Estimates for ideal, clean interfaces

Compound & Theory & Remark & W_sep [J/m2] \\
\hline
MoSi2(110) [I4/mmm] grown on Na2S(111) [Fm-3m] & surrogate r²SCAN+rVV10 & this method failed a lab check: work of separation & 0.8 \\
BaNb7O9(001) [P4/mmm] grown on CuI(10-10) [P63mc] & surrogate r²SCAN+rVV10 & this method failed a lab check: work of separation & 0.6 \\
Ru2Si(100) [Pnma] grown on SrO(100) [Fm-3m] & surrogate r²SCAN+rVV10 & this method failed a lab check: work of separation & 1.7 \\
P42/mnm MoO2(100) on I4/m Ti5Te4(110) & surrogate r²SCAN+rVV10 & - & 1.1 \\
I4/mmm ZrAl3(001) on Fm-3m RbF(100) & surrogate r²SCAN+rVV10 & this method failed a lab check: work of separation & 0.6 \\
HfSi(001) [Pnma] grown on Y3Ge4(001) [Cmcm] & surrogate r²SCAN+rVV10 & - & 2.1 \\
Pm-3n Nb3Pt(110) on Fm-3m Yb(100) & surrogate r²SCAN+rVV10 & - & 3.1 \\
Pm-3m ZrRu(100) on P4/mmm TaRu(110) & surrogate r²SCAN+rVV10 & - & 5.3 \\
film of Sb(0001) on B-ended YB2(0001) (aluminium diboride structure) & surrogate r²SCAN+rVV10 & this method has passed no lab check, and failed one on pairs that react & 1.5 \\
Pmmn Cu3Ge(001) on R-3m Ti5Al2C3(0001) & surrogate r²SCAN+rVV10 & - & 4 \\
Pd(111) [Fm-3m] grown on TiAl(110) [P4/mmm] & surrogate r²SCAN+rVV10 & - & 4.7 \\
film of Ti(0001) on Ta2O5(100) (B-type pentoxide structure) & surrogate r²SCAN+rVV10 & this method failed a lab check: a work of adhesion's change between two substrates & 3.4 \\
RuB2(100) [Pmmn] grown on HfTe5(010) [Cmcm] & surrogate r²SCAN+rVV10 & - & 1.1 \\
Nb5Te4(100) [I4/m] grown on NiSi2(110) [Fm-3m] & surrogate r²SCAN+rVV10 & - & 0.7 \\
NdSe2(100) [P21/c] grown on AgAlSe2(110) [I-42d] & surrogate r²SCAN+rVV10 & - & 0.6 \\
Zr(10-11) [P63/mmc] grown on Mo2C(111) [Pbcn] & surrogate r²SCAN+rVV10 & - & 4.5 \\
LaSeF(0001) [P63/mmc] grown on Na2Se(111) [Fm-3m] & surrogate r²SCAN+rVV10 & - & 0.9 \\
Pmmn Ag3Sn(001) on Im-3m Mo(100) & surrogate r²SCAN+rVV10 & - & 3.3 \\
LaCuO3(10-14) [R-3c] grown on ScGe2(021) [Cmcm] & surrogate r²SCAN+rVV10 & - & 2.9 \\
AgAlTe2(101) [I-42d] grown on Ag2GeS3(110) [Cmc21] & surrogate r²SCAN+rVV10 & - & 0.6 \\
R-3m HgIn(01-12) on Pm-3n Mo3Si(100) & surrogate r²SCAN+rVV10 & - & 2.4 \\
P4/mmm CuAu(110) on P63/mmc ZrNi3(10-10) & surrogate r²SCAN+rVV10 & - & 3.5 \\
Sr(111) on ZrSi(111) (FeB structure) & surrogate r²SCAN+rVV10 & this method has passed no lab check, and failed one on pairs that react & 1.6 \\
Zr2InN(10-10) [P63/mmc] grown on CaCrO4(110) [I41/amd] & surrogate r²SCAN+rVV10 & this method failed a lab check: work of separation & 1.7 \\
P42/mnm GeO2(100) on R-3m RbLuSe2(10-14) & surrogate r²SCAN+rVV10 & - & 0.6 \\
ZrW2(111) [Fd-3m] grown on PmPo(100) [Fm-3m] & surrogate r²SCAN+rVV10 & - & 2.5 \\
NbO(100) [Pm-3m] grown on GaSb(100) [F-43m] & surrogate r²SCAN+rVV10 & this method failed a lab check: work of separation & 2.5 \\
Fm-3m Al(110) on Cmcm HfSi2(010) & surrogate r²SCAN+rVV10 & - & 2.5 \\
MgSiAs2(110) [I-42d] grown on Ca3VN3(001) [Cmcm] & surrogate r²SCAN+rVV10 & - & 1.6 \\
TiRu(100) [Pm-3m] grown on TbMg(100) [Pm-3m] & surrogate r²SCAN+rVV10 & - & 3.6 \\
P63/mmc BN(0001) on I-42d AgInSe2(103) & surrogate r²SCAN+rVV10 & - & 0.2 \\
film of Au(001) on TiAl-ended Ti3AlC(001) (antiperovskite structure) & surrogate r²SCAN+rVV10 & this method has passed no lab check, and failed one on pairs that react & 3.2 \\